Estimates for ideal, clean interfaces

* P6₃/mmc WB₂(101̄2) on Fm3̄m TbTe(100): ML-predicted r²SCAN+rVV10 work of separation 1.8 J/m²
* Pm3̄m TiTc(110) on P3̄m1 TiSe₂(0001): ML-predicted r²SCAN+rVV10 work of separation 2.1 J/m²
* F4̄3m InP(100) on C2/c Li₃TaO₄(001): ML-predicted r²SCAN+rVV10 work of separation 0.9 J/m²
* Fm-3m CaSe(100) on P-3m1 BaMg2P2(10-11): ML-predicted r²SCAN+rVV10 work of separation 0.8 J/m²
* Fm3̄m PrH₂(111) on Cmcm Pd₃Te₂(021): ML-predicted r²SCAN+rVV10 work of separation 2 J/m²
* Pnma Pt₂Ge₃(201) on Pnma SrIn₂O₄(001): ML-predicted r²SCAN+rVV10 (remark: this method failed a lab check: work of separation) work of separation 1.7 J/m²
* P63/mmc Ta2GaC(0001) on I41/amd CaCrO4(110): ML-predicted r²SCAN+rVV10 (remark: this method failed a lab check: work of separation) work of separation 2.7 J/m²
* Cmcm ZrGe₂(010) on I4/mmm TiGa₃(112): ML-predicted r²SCAN+rVV10 work of separation 3 J/m²
* Na(110)/Zr-ended Zr₂SnC(0001): ML-predicted r²SCAN+rVV10 (remark: this method has passed no lab check, and failed one on pairs that react) work of separation 1.3 J/m²
* Pm3̄m KMgH₃(110) on Pnma NdScO₃(100): ML-predicted r²SCAN+rVV10 work of separation 2 J/m²
* Pm3̄n Nb₃Te(100) on R3̄m Ca₂PI(0001): ML-predicted r²SCAN+rVV10 (remark: this method failed a lab check: work of separation) work of separation 0.4 J/m²
* P6/mmm LaCu2(0001) on I-4 Ni3P(110): ML-predicted r²SCAN+rVV10 work of separation 2.6 J/m²